Approximate values: calculated results with some random noise added.

The approximate HSE06 result for the segregation energy (from the interior of Si0.5Ge0.5) of Se in place of Ge or Si at the interface of Si0.5Ge0.5 on Si(111) (1.95×10¹⁴ per cm²) (remark: the alloy is an ordered stand-in) is about 0.0 eV.
Turning to Mn migration by the interstitial mechanism in SnO2 (P42/mnm, rutile, charge +2, unpaired electrons: 5), the approximate r2SCAN migration barrier (along [0 0 1]) amounts to 0.20 eV.
Estimated migration barrier (in all three dimensions) for Au migration by the interstitial mechanism in BAs (F-43m, zinc-blende, charge +1) (approximate r2SCAN): about 0.3 eV.
In this work, the conduction offset (film less substrate) for the cubic Cu3NbSe4(100)/cubic C(100) heterojunction at the approximate r2SCAN+rVV10 with HSE06 band edges level is about -2.97 eV.
As for a-Ti0.50Si0.50/Si contact sample 4 with C at interstitial site 2 of the amorphous film (1-fold coordinated by titanium), the segregation energy from the bulk with approximate r2SCAN (VASP, relaxed) comes out at about -1.0 eV.
The approximate HSE06 top of the highest hop in which the guest moves for vacancy-assisted diffusion of substitutional N on S sites in zinc-blende ZnS (#216, charge state +1) is about 3.56 eV.
For the hole barrier from the first layer into the second for the interface of CdSe0.9375S0.0625 with Mg0.5625Hg0.4375Se on GaSb(001), the approximate HSE06 with spin–orbit coupling value is 0.11 eV.
The short answer is that the approximate r2SCAN upper bound on the migration barrier (in all three dimensions) for interstitial Ca (Ca_i) diffusion in aluminium nitride (AlN) (charge state +2) is about 1.9 eV.
Method: approximate r2SCAN with HSE06 band edges; property: electron barrier; structure: the Mo/Ga2AsP(110) contact (remark: this method failed a lab check: a barrier's change between two contacts on one III–V crystal; this method failed a lab check: a barrier's change between two nitrides or other such compounds on Si or Ge); value: 0.9 eV.
Method: approximate r2SCAN+rVV10 with HSE06 band edges; property: conduction offset (film less substrate); structure: the cubic ZnTe(111)B/rhombohedral Bi2GeTe4(0001) heterojunction; value: 2.50 eV.
